Predictions of a model fitted to DFT for real and hypothetical materials:

crystal, symmetry, functional, colour CIELAB (L*)
SrCa2Zn, P4mm, ML-r2SCAN, 87.1
Ca3Y21Si14B2, P-4m2, ML-r2SCAN, 72.8
Sc2Cu2Zn3, C2/m, ML-r2SCAN, 79.7
LaGe3Zn2, P4/mmm, ML-r2SCAN, 82.9
La9Y3Ga13Ni2Rh3, Pmmm, ML-r2SCAN, 78.7
Ta4Nb3InGe8, I-4m2, ML-r2SCAN, 75.7
Sr2Ag3AuGe4, P-4m2, ML-r2SCAN, 77.5
Be2Sn, P63/mmc, ML-r2SCAN, 84.9